Task: estimate the ML-HSE result for GaCeCl4 (Pnna, orthorhombic).
Answer: high-frequency relative permittivity 3.42

Task: estimate the ML-r²SCANh result for KBa3Sc2GaO8 (I4/mmm, tetragonal).
Answer: high-frequency relative permittivity 3.68

Task: estimate the ML-r²SCAN result for K2O (Fm-3m).
Answer: high-frequency relative permittivity 2.90

Task: estimate the ML-HSE result for SrB12H12 (P31c, trigonal).
Answer: high-frequency relative permittivity 2.87

Q: What does ML-HSE give for Ag2ZnSiSe4 (I-4)?
A: The high-frequency relative permittivity is 6.42.

Task: estimate the ML-r²SCAN and r²SCAN+rVV10 result for Mg3Tl2GaSb5 (I-4m2).
Answer: high-frequency relative permittivity 15.8

Q: What does ML-HSE give for K3Tl3Fe2Hg3Te5 (F-43m, cubic)?
A: The high-frequency relative permittivity is 10.1.

Task: estimate the ML-r²SCAN result for TiS15O32 (Cm, monoclinic).
Answer: high-frequency dielectric constant ε_∞ (r2SCAN) 3.12

Task: estimate the ML-r²SCAN result for Ba2Y7Tl3Te14 (Pbcm, orthorhombic).
Answer: high-frequency dielectric constant ε_∞ (r2SCAN) 8.7

Task: estimate the ML-HSE result for ordered CuIn0.5Al0.5Se2 (I-4, tetragonal).
Answer: high-frequency relative permittivity 7.11

Task: estimate the ML-HSE06, on the structure from r²SCAN+rVV10 result for SrCa8Sb6 (R-3, rhombohedral).
Answer: ε_∞ (HSE06) 7.30

Q: What does ML-r²SCAN and r²SCAN+rVV10 give for Sr4Er2Pd3S10 (C2/c, monoclinic)?
A: The high-frequency relative permittivity is 6.73.

Task: estimate the ML-r²SCAN and r²SCAN+rVV10 result for SrLaCuTeS2 (Cmcm, orthorhombic).
Answer: high-frequency relative permittivity 6.19

Task: estimate the ML-r²SCAN result for DyBi2Se4Cl (P4/mmm, tetragonal).
Answer: high-frequency relative permittivity 10.5

Task: estimate the ML-HSE result for Hf7Cu2Sn7O31 (Pmn21).
Answer: high-frequency relative permittivity 4.65

Q: What does ML-HSE give for K2PbCu(NO2)6 (Fmmm, orthorhombic)?
A: The high-frequency relative permittivity is 2.90.

Q: What does ML-r²SCAN give for Ba7Cd2Cu4Hf4O21 (P2/m)?
A: The high-frequency dielectric constant ε_∞ (r2SCAN) is 4.94.

Q: What does ML-HSE give for TeSCl2O4F2 (P2_1/m, monoclinic)?
A: The high-frequency relative permittivity is 2.76.

Task: estimate the ML-r²SCAN+rVV10 and HSE06 result for CaSn4Se5 (I4/m, tetragonal).
Answer: high-frequency relative permittivity 19.4

Q: What does ML-GGA-PBEsol give for CsSrIrMoO6 (F-43m, cubic)?
A: The high-frequency relative permittivity is 13.0.

Q: What does ML-HSE give for Si4H6TiO5 (Pmn21)?
A: The high-frequency relative permittivity is 3.07.

Q: What does ML-HSE give for BaGe7S11 (P-1, triclinic)?
A: The high-frequency relative permittivity is 6.14.

Task: estimate the ML-HSE result for ordered Zn0.2Cd0.8S (I-4, tetragonal).
Answer: high-frequency relative permittivity 5.18

Q: What does ML-r²SCAN give for AgAl3As2Se2 (Fmm2, orthorhombic)?
A: The high-frequency dielectric constant ε_∞ (r2SCAN) is 7.27.

Task: estimate the ML-r²SCAN and r²SCAN+rVV10 result for Ba15Al8Te2Se24 (P1).
Answer: high-frequency relative permittivity 5.34

Q: What does ML-r²SCAN+U give for Li3Ga2AlO6 (C2/m, monoclinic)?
A: The high-frequency relative permittivity is 3.27.

Task: estimate the ML-HSE06, on the structure from r²SCAN result for LiHg2GaS4 (I-4, tetragonal).
Answer: ε_∞ (HSE06) 5.83

Task: estimate the ML-HSE result for Na2Hf3O6(O2) (P-1).
Answer: high-frequency relative permittivity 3.15

Task: estimate the ML-r²SCAN result for Tl2Ti2O7 (P2_1/m, monoclinic).
Answer: high-frequency relative permittivity 6.16

Task: estimate the ML-r²SCAN result for GaAsO4 (Fmmm, orthorhombic).
Answer: high-frequency dielectric constant ε_∞ (r2SCAN) 3.43

Q: What does ML-r²SCAN give for Nd(OH)2Cl (P21/m)?
A: The high-frequency relative permittivity is 3.33.

Task: estimate the ML-r²SCAN and HSE06 result for ordered K1.5Rb2Li0.5GeO4 (P-1, triclinic).
Answer: high-frequency relative permittivity 2.59